Learned estimates of DFT results for materials that may not exist (not calculations)

[ML-HSE] Mo3Ni2Pt4Ra4Sb2Zr3 (No. 6): predicted band gap = 0.00 eV
[ML-HSE] PdGeAs2 (Pbcn): predicted band gap = 0.00 eV
[ML-HSE] As4Ni4V2Zr (No. 6): predicted band gap = 0.00 eV
[ML-HSE] MgNiO5Si (No. 14): predicted band gap = 2.16 eV
[ML-HSE] FeAs8SeS7 (P-1): predicted band gap = 2.10 eV
[ML-HSE] Ba8O4Se3Te (No. 2): predicted band gap = 2.77 eV
[ML-HSE] RaIn4O7 (C2/c): predicted band gap = 2.75 eV
[ML-HSE] RbBO2 (rubidium metaborate) (No. 167): predicted band gap = 5.56 eV